Estimates for ideal, clean interfaces

Ta₅B₆ (010) (Cmmm) on a TaNi₂ (112) (I4/mmm) substrate
functional: estimated r2SCAN+rVV10
ideal work of separation: 5.86 J/m^2

P63/mmc Zr(10-11) on P63/m Nb3S4(10-10)
functional: estimated r2SCAN+rVV10
ideal work of separation: 2.79 J/m^2

TiAl-terminated Ti₃AlN (001) (antiperovskite type)–Nb (110) interface
functional: estimated r2SCAN+rVV10
remark: this method has passed no lab check, and failed one on pairs that react
ideal work of separation: 3.45 J/m^2

ScPt₃ (111) (Pm-3m) on an YCo₅ (0001) (P6/mmm) substrate
functional: estimated r2SCAN+rVV10
ideal work of separation: 4.01 J/m^2

Ccce AuSn4(010) on Fm-3m InTe(110)
functional: estimated r2SCAN+rVV10
ideal work of separation: 0.73 J/m^2

Xe (110) (Fm-3m) on a Si₃Ge (112) (P-4m2) [diamond structure (110)] substrate
functional: estimated r2SCAN+rVV10
ideal work of separation: 0.19 J/m^2

Ir (111) (Fm-3m) on a Nb₂Se₃ (10-1) (P2₁/m) substrate
functional: estimated r2SCAN+rVV10
ideal work of separation: 1.71 J/m^2

Pd₂Si (10−11) (Fe2P type)–Hf (0001) interface
functional: estimated r2SCAN+rVV10
remark: this method has passed no lab check, and failed one on pairs that react
ideal work of separation: 3.91 J/m^2

InTaO₄ (110) (P2/c) on an AlN (10-10) (P6₃mc) substrate
functional: estimated r2SCAN+rVV10
ideal work of separation: 2.1 J/m^2

LaRh₂ (110) (Fd-3m) on a SrSn (111) (Cmcm) substrate
functional: estimated r2SCAN+rVV10
ideal work of separation: 2.12 J/m^2

HfGe₂ (010) (Cmcm) on a PbSe (100) (Fm-3m) substrate
functional: estimated r2SCAN+rVV10
remark: this method failed a lab check: work of separation
ideal work of separation: 1.17 J/m^2

YPd₃ (100) (Pm-3m) on a LaPt₂ (111) (Fd-3m) substrate
functional: estimated r2SCAN+rVV10
ideal work of separation: 3.49 J/m^2

YCu₅ (0001) (P6/mmm) on a SnWO₄ (010) (Pnna) substrate
functional: estimated r2SCAN+rVV10
remark: this method failed a lab check: work of separation
ideal work of separation: 1.35 J/m^2

La (0001) (P6₃/mmc) on a Na₃PaF₈ (110) (I4/mmm) substrate
functional: estimated r2SCAN+rVV10
remark: this method failed a lab check: work of separation
ideal work of separation: 1.01 J/m^2

MnPt (110) (P4/mmm) on a Zr₅Te₄ (100) (I4/m) substrate
functional: estimated r2SCAN+rVV10
ideal work of separation: 1.74 J/m^2

Pm-3n Cr3Si(111) on 4H SiC(0001)A
functional: estimated r2SCAN+rVV10
remark: this method failed a lab check: work of separation
ideal work of separation: 5.34 J/m^2